{"formula": "amorphous Si28.6Y10.6O36.5N24.3", "xc": "ML-DFT (r2SCAN)", "remark": "a learned potential made the glass", "predicted Eg (with band tails) [eV]": 3.53}
{"formula": "amorphous SiSbSeS (atomic ratio Si:Sb:Se:S = 30:7:54:9)", "xc": "ML-r2SCAN+D3", "remark": "a learned potential made the glass", "ΔEf [eV per atom]": -0.38}
{"formula": "TaFeZn2", "sg": "P4mm", "xc": "ML-DFT (r2SCAN)", "plasma energy [eV]": 4.32}
{"formula": "W", "sg": "Im-3m", "case": "dilute Ti solute", "xc": "ML-DFT (r2SCAN)", "solution enthalpy referenced to the pure solute element [eV]": -0.75}
{"formula": "film of monoclinic ScAl3N4(010) [wurtzite (11-20)] on cubic KHgF3(100)", "xc": "ML-r2SCAN+rVV10 with HSE06 band edges", "Ev(ScAl3N4) - Ev(KHgF3) [eV]": 0.84}
{"formula": "Sc6TeO12", "sg": "R-3", "case": "(10-11) facet, from the bulk band edges", "xc": "ML-DFT (r2SCAN)", "ionization potential (IP) [eV]": 7.08}
{"formula": "Y4Zr4TaIn2", "sg": "Cmmm", "xc": "ML-DFT (r2SCAN)", "plasma energy [eV]": 2.34}
{"formula": "amorphous Al19.1Si13.1La5.2O62.6", "xc": "ML-r2SCAN with HSE06's shift", "remark": "a learned potential made the glass; this method failed a lab check", "predicted Tauc bandgap Eg [eV]": 6.54}
{"formula": "amorphous GeAsSbSe (atomic ratio Ge:As:Sb:Se = 27:5:22:46)", "xc": "ML-r2SCAN+D3", "remark": "a learned potential made the glass", "ΔEf [eV per atom]": -0.09}
{"formula": "CuAu(101) on CaSnO3(001) (orthorhombic perovskite structure)", "xc": "ML-r2SCAN+rVV10", "remark": "this method failed a lab check", "interfacial cleavage energy [J/m2]": 1.24}
{"formula": "NaNb3O8", "sg": "P21/m", "xc": "ML-DFT (r2SCAN)", "CBM effective mass [m_0]": 2.00}
{"formula": "interface of ZnSe with AlAs0.1875Sb0.8125, coherently strained to (001)-oriented In0.0625Ga0.9375Sb", "xc": "ML-HSE06 with spin–orbit coupling", "remark": "this method failed a lab check", "Ec(AlAs0.1875Sb0.8125) - Ec(ZnSe) [eV]": 0.84}
{"formula": "wurtzite-derived cadmium germanium nitride", "case": "interstitial H (H_i)", "xc": "ML-DD-RSH-CAM", "remark": "further charges may be stable", "(+1/0) level relative to the valence band maximum [eV]": 2.55}
{"formula": "interface of CaHfO3 with AgTaO3, coherently strained to (001)-oriented LSAT", "xc": "an ML model of a dielectric-dependent hybrid with spin–orbit coupling", "remark": "this method failed a lab check", "Ev(CaHfO3) - Ev(AgTaO3) [eV]": -1.03}
{"formula": "film of orthorhombic KAuO2(011) on half-Heusler VFeSb(110)", "xc": "ML-r2SCAN+rVV10 with HSE06 band edges", "Ev(KAuO2) - Ev(VFeSb) [eV]": -1.38}
{"formula": "amorphous GeSbTe (atomic ratio Ge:Sb:Te = 4:24:72)", "xc": "ML-r2SCAN+rVV10", "remark": "a learned potential made the glass", "energy of formation [eV per atom]": 0.04}
{"formula": "BaBr2·2H2O", "sg": "P21/c", "xc": "ML-DFT (r2SCAN)", "CBM effective mass [m_0]": 0.36}
{"formula": "RuOsSi4", "sg": "Cm", "xc": "ML-hybrid DFT (HSE06)", "predicted Eg [eV]": 0.99}
{"formula": "cadmium sulphide (CdS)", "sg": "Fm-3m", "case": "Zn atom occupying a Cd lattice site (ZnCd)", "xc": "ML-r2SCAN with HSE06 band edges", "remark": "further charges may be stable", "(+1/0) level relative to the valence band maximum [eV]": 0.25}
{"formula": "BaAl2Ti2O8", "sg": "P-3", "xc": "ML-GW (G0W0@r2SCAN)", "predicted Eg [eV]": 7.68}
{"formula": "SrLa2CrAu2O6", "sg": "P-1", "case": "La vacancy migration, ion charge: 2, path: the easiest", "xc": "ML-HSE06 on a learned potential's paths", "migration barrier [eV]": 2.45}
{"formula": "Cs2NaVO4", "sg": "P21/m", "xc": "ML-r2SCAN+rVV10", "average lattice thermal conductivity κL at 300 K without isotope scattering (Boltzmann transport equation, r2SCAN) [W m-1 K-1]": 1.00}
{"formula": "Se3RbCu2P2", "sg": "Pm", "xc": "ML-hybrid DFT (HSE06)", "predicted Eg [eV]": 0.72}
{"formula": "interface of β-AlIn0.5Ga0.5O3 with β-Al0.5In0.5GaO3, coherently strained to (001)-oriented β-AlInO3", "xc": "an ML model of a dielectric-dependent hybrid with spin–orbit coupling", "remark": "this method failed a lab check", "Ev(β-AlIn0.5Ga0.5O3) - Ev(β-Al0.5In0.5GaO3) [eV]": -0.24}